Predictions of a model fitted to DFT (not simulated directly):

amorphous zinc indium tin oxide (In/(Zn+In+Sn) = 0.29, Sn/(Zn+In+Sn) = 0.14) by ML-r²SCAN+rVV10 (remark: a learned potential made the glass) -> Young's modulus of elasticity 105 GPa